# Estimates from a network trained on simulations for real and hypothetical materials

ML-DFT (r2SCAN) run on Be3Hg9Se8S13 in P4mm finished: optical dielectric constant calculated with r2SCAN = 7.3
ML-r2SCAN with HSE06 band edges run on gallium phosphide in No. 216, Ge_{P}, in the growth environment that most promotes this defect (remark: further charges may be stable) finished: defect formation energy with EF halfway between the VBM and CBM = 0.3 eV
an ML model of a dielectric-dependent hybrid + SOC run on β-(Al0.375Ga0.625)2O3/β-Al1.25In0.5Ga0.25O3 heterojunction, coherently strained to (001)-oriented β-AlGaO3 (remark: this method failed a lab check) finished: conduction band offset ΔEc (positive if lower in β-Al0.75Ga1.25O3) = -0.3 eV
ML-r2SCAN+rVV10 run on GdNpTe4 in Imm2 finished: incompressibility = 52 GPa
ML-DFT (r2SCAN) run on LaFe2Si2 in No. 139 finished: ωp = 3.0 eV
ML-r2SCAN+rVV10 run on Mg22.7Al16.5B5.3O55.5 glass (remark: a learned potential made the glass) finished: mass density ρm = 2.9 g/cm^3
ML-DFT (r2SCAN) run on Nb5Mn4Fe(1 1 2) slab in No. 123 finished: E_vac − EF = 4.0 eV
ML-DFT (r2SCAN) run on Mn5PdPt4 in No. 83 finished: modulus of rigidity = 91 GPa
ML-DFT (r2SCAN) run on BaHf6Ti2Sn3Rh12 in No. 123 finished: incompressibility = 118 GPa
ML-DFT (r2SCAN) run on Ti6Sn2N in No. 164 finished: ωp = 1.9 eV
ML-DFT (r2SCAN) run on YCr6Ge6 in P6/mmm, (10-11) surface finished: E_vac − EF = 4.4 eV
an ML model of a dielectric-dependent hybrid + SOC run on Ba0.5Ca0.5Zr0.75Sn0.25O3/strontium stannate heterojunction, coherently strained to (001)-oriented Ba0.5Pb0.5TiO3 (remark: this method failed a lab check) finished: valence band offset ΔEv (positive if lower in SrSnO3) = 0.2 eV
ML-DFT (r2SCAN) run on Be3Pt on amorphous HfSiO4 (remark: a learned potential made the glass) finished: unrelaxed work of separation = 2.4 J/m²
ML-HSE06 on a learned potential's paths run on zircon-type yttrium orthovanadate, Va_{Y} migration, ion charge: 3, path: the easiest finished: barrier height for migration = 2.4 eV
ML-HSE06 + SOC run on Al0.6875Ga0.3125As0.6875P0.3125/In0.1875Al0.8125As0.6875Sb0.3125 heterojunction, coherently strained to (001)-oriented InP (remark: this method failed a lab check) finished: valence band offset ΔEv (positive if lower in In0.1875Al0.8125As0.6875Sb0.3125) = -0.2 eV
ML-r2SCAN+rVV10 run on Ba3SnCl8 in No. 139 finished: isotope-pure κph at room temperature, averaged over directions (BTE, r2SCAN) = 1.1 W/(m·K)
ML-r2SCAN+rVV10 run on Zn20.9P10.6In5.1Si2.8O60.6 glass (remark: a learned potential made the glass) finished: mass density ρm = 4.5 g/cm^3
ML-DD-RSH-CAM run on WSb2O6 in No. 2, Si_{Sb} (remark: further charges may be stable) finished: (0/-1) defect level above the top of the valence band = 2.9 eV
ML-r2SCAN with HSE06 band edges run on SiC in R3m, Au on C's site, in the growth that favours it most (remark: further charges may be stable) finished: defect formation energy with EF halfway between the VBM and CBM = 6.7 eV
ML-DFT (r2SCAN) run on Ta3Ti7Mo2AsIr in Pm-3 finished: modulus of rigidity = 57 GPa
ML-DFT (r2SCAN) run on zinc selenide (001) covered by pentaniobium trisilicide finished: areal energy density of the interface = 1.1 J/m²
ML-hybrid DFT (HSE06) run on zinc indate in No. 227, Cl_{O} (remark: further charges may be stable) finished: (+1/0) defect level above the top of the valence band = 2.9 eV
ML-r2SCAN+rVV10 run on copper vanadium selenide (100) [P-43m]/thallium hexachloroplatinate (110) [Fm-3m] junction (remark: this method failed a lab check) finished: work per unit area to separate the interface into two free surfaces = 0.5 J/m²
ML-r2SCAN+rVV10 with HSE06 band edges run on film of barium(110) on quartz-type germanium dioxide (0001) finished: Ec − EF at the interface = 0.3 eV